These calculated values have been blurred a little, so none is exact.

The approximate DFT-HSE06 functional places the binding energy E_b (positive if bound) for n-type limit, E_F = E_c for the H–B complex (Hᵢ–B_Al) in wurtzite AlN at 0.46 eV.
Approximate PBE0 predicts the binding energy E_b (positive if bound) for C_B• + V_B′′ ⇌ (C_B–V_B)′ for the vacancy–C complex (V_B–C_B) in c-BN to be about 1.79 eV.
What does approximate PBE0 give for the binding energy E_b (positive if bound) for C_O••• + Ca_Zr′′ ⇌ (C_O–Ca_Zr)• of the Ca–C complex (Ca_Zr–C_O) in baddeleyite (ZrO₂) (remark: the host may rearrange around C_O–Ca_Zr(+1))? 1.76 eV.
The approximate DFT-HSE06 number for the binding energy E_b (positive if bound) for C_O•••••• + Sr_Hf′′ ⇌ (C_O–Sr_Hf)•••• of C on O's site next to Sr on Hf's site in HfZrO4 (Pc, an ordered alloy) (remark: C_O–Sr_Hf(+4) may not be converged; the host may rearrange around C_O(+6); C_O(+6) may not be converged) is 2.48 eV.
In the approximate DFT-HSE06 description of the P–O complex (P_Si–O_C) in 4H-SiC, the binding energy E_b (positive if bound) for O_C× + P_Si• ⇌ (O_C–P_Si)• is 1.47 eV.
